Task: estimate the ML-HSE06 + spin-orbit coupling result for the SiGe (40.625% Ge)–Si heterointerface on Ge(110) (remark: this method failed a lab check).
Answer: electron barrier from the first layer into the second -0.25 eV

Q: What does ML-HSE06 + spin-orbit coupling give for the InGaAs (43.75% In)–Al0.3125Ga0.6875As0.625P0.25Sb0.125 heterointerface on InP(001) (remark: this method failed a lab check)?
A: The electron barrier from the first layer into the second is 0.59 eV.

Task: estimate the ML-HSE06 + spin-orbit coupling result for Zn0.375Cd0.625Se/Al0.75Ga0.25As0.9375Sb0.0625 on ZnSe(001) (remark: this method failed a lab check).
Answer: electron barrier from the first layer into the second 0.78 eV

Q: What does ML-HSE06 + spin-orbit coupling give for the In0.0625Al0.625Ga0.3125As–InAlAs (12.5% In) heterointerface on GaAs(001) (remark: this method failed a lab check)?
A: The electron barrier from the first layer into the second is -0.16 eV.

Q: What does ML-HSE06 + spin-orbit coupling give for the CdMgSe (12.5% Cd)–CdSTe (18.75% Te) heterointerface on InP(001) (remark: this method failed a lab check)?
A: The electron barrier from the first layer into the second is -0.99 eV.

Task: estimate the ML-HSE06 + spin-orbit coupling result for the AlAsP (93.75% P)–GaAs heterointerface on GaP(001) (remark: this method failed a lab check).
Answer: electron barrier from the first layer into the second 0.54 eV

Q: What does ML-HSE06 + spin-orbit coupling give for the InAsP (43.75% P)–In0.3125Al0.3125Ga0.375As heterointerface on GaSb(001) (remark: this method failed a lab check)?
A: The electron barrier from the first layer into the second is 0.23 eV.

Task: estimate the ML-HSE06 + spin-orbit coupling result for In0.75Al0.25P/AlAs on GaAs(110) (remark: this method failed a lab check).
Answer: electron barrier from the first layer into the second -0.04 eV